| Crystal | Method | Electron injection barrier [eV] |
|---|---|---|
| CuZn(110) on MgTiO3(10−14) | ML-r2SCAN+rVV10 with HSE06 band edges | 1.14 |
| K(110) on KBr(110) | ML-r2SCAN+rVV10 with HSE06 band edges | 0.64 |
| Ir(111) on NaTaO3(120) (orthorhombic perovskite structure) | ML-r2SCAN+rVV10 with HSE06 band edges | 0.86 |
| Ag(001) on La-terminated La2SiO5(010) | ML-r2SCAN+rVV10 with HSE06 band edges | 2.52 |
| Au(111) on Li2CO3(001) | ML-r2SCAN+rVV10 with HSE06 band edges | 4.66 |
| W(110) on Sr-terminated SrHfO3(010) | ML-r2SCAN+rVV10 with HSE06 band edges | 1.61 |
| CuAu(101) on MgF2(101) (rutile structure) | ML-r2SCAN+rVV10 with HSE06 band edges | 3.60 |
| Pd(111) on polar orthorhombic hafnia-structured HfO2(110) | ML-r2SCAN+rVV10 with HSE06 band edges | 3.47 |
| Ag(001) on Zr-terminated CaZrO3(010) | ML-r2SCAN+rVV10 with HSE06 band edges | 2.21 |
| Ag(111) on LiAlO2(100) (γ-LiAlO2 structure) | ML-r2SCAN+rVV10 with HSE06 band edges | 2.54 |
| Sn(100) on ZnTiO3(10−14) | ML-r2SCAN+rVV10 with HSE06 band edges | 1.05 |
| CuZn(110) on MgAl2O4(001) (spinel structure) | ML-r2SCAN+rVV10 with HSE06 band edges | 3.49 |
| Cu(001) on brookite-structured TiO2(001) | ML-r2SCAN+rVV10 with HSE06 band edges | 0.51 |
| Au(001) on CaF2(110) | ML-r2SCAN+rVV10 with HSE06 band edges | 5.32 |
| Ni(111) on CaCO3(10−14) | ML-r2SCAN+rVV10 with HSE06 band edges | 3.71 |
| Cd(0001) on ZrSiO4(100) | ML-r2SCAN+rVV10 with HSE06 band edges | 1.45 |
| CuAu(101) on polar orthorhombic hafnia-structured ZrO2(100) | ML-r2SCAN+rVV10 with HSE06 band edges | 1.53 |
| Cu3Au(111) on Na2O(110) | ML-r2SCAN+rVV10 with HSE06 band edges | 1.08 |
| Cu3Au(111) on SnO2(101) (rutile structure) | ML-r2SCAN+rVV10 with HSE06 band edges | 0.00 |
| Ni(111) on Ta2O5(110) | ML-r2SCAN+rVV10 with HSE06 band edges | 1.87 |
| CoAl(110) on brookite-structured TiO2(001) | ML-r2SCAN+rVV10 with HSE06 band edges | 0.48 |
| TiN(001) on KMgF3(110) (cubic perovskite structure) | ML-r2SCAN+rVV10 with HSE06 band edges | 1.99 |
| Cr(110) on SrO(001) | ML-r2SCAN+rVV10 with HSE06 band edges | 1.60 |
| Cd(0001) on WO3(−101) | ML-r2SCAN+rVV10 with HSE06 band edges | 0.09 |